Crystal & Space group & System & Method & Remark & Result \\
\hline
a-GeSbS (atomic ratio Ge:Sb:S = 25:22:53) & - & - & an ML model of a learned potential & - & density 3.75 g/cm³ \\
trigonal BaMg$_{2}$Bi$_{2}$(10$\bar{1}$1) covered by cubic cobalt aluminide (110) & - & - & ML-r2SCAN+rVV10 & this method failed a lab check & work of separation 1.29 J/m² \\
rhombohedral YNiRh$_{2}$Al$_{4}$ & R$\bar{3}$m & - & ML-r²SCAN & - & estimated band gap 0.00 eV \\
tetragonal CdZnSiS$_{4}$ & I$\bar{4}$ & vacancy on the zinc sublattice & ML-r2SCAN+rVV10 with HSE06 band edges & further charges may be stable & transition level above valence band (0/-1) 1.14 eV \\
orthorhombic NiGeP (101) surface & Pmn2$_{1}$ & - & ML-r²SCAN & - & surface energy 1.09 J/m² \\
PdSn/4H-SiC(0001) stack & - & - & ML-r²SCAN & - & interface energy 1.68 J/m² \\
crystalline AlMo on amorphous SiO2 & - & - & ML-r²SCAN & a learned potential made the glass & unrelaxed work of separation 1.19 J/m² \\
gold(100)/monolayer tin monoxide & - & - & ML-r2SCAN+rVV10 & - & unrelaxed work of separation 1.31 J/m² \\
amorphous Ti56Te44 oxide & - & - & ML-r²SCAN & a learned potential made the glass & static dielectric constant 25.3 \\
In0.1875Ga0.8125As0.9375Sb0.0625/In0.5Al0.0625Ga0.4375Sb on GaAs(110) & - & - & ML-HSE06+SOC & this method failed a lab check & electron barrier from the first layer into the second -0.06 eV \\
FeW on amorphous HfO2 & - & - & ML-r²SCAN & a learned potential made the glass; this method failed a lab check & effective work function 4.02 eV \\
orthorhombic Zr$_{16}$W$_{8}$O$_{45}$ & Imm2 & - & ML-r²SCAN & - & estimated band gap 0.65 eV \\
Al2MoO5 & P63/mmc & (10-13) surface, from the bulk band edges & ML-HSE & - & ionization potential 6.36 eV \\
monoclinic Sr$_{2}$MgIn$_{2}$N$_{4}$ & C2/m & - & ML-r²SCAN & - & bulk modulus 92 GPa \\
cubic HfRu(110) covered by tetragonal tantalum dioxide (110) & - & - & ML-r2SCAN+rVV10 & this method failed a lab check & work of separation 2.79 J/m² \\
a-Zn–Mg–Zr–O (32.5 at.% Zn, 11 at.% Mg, 4.3 at.% Zr and 52.2 at.% O) & - & - & ML-r2SCAN+rVV10 & a learned potential made the glass & formation energy -2.09 eV/atom \\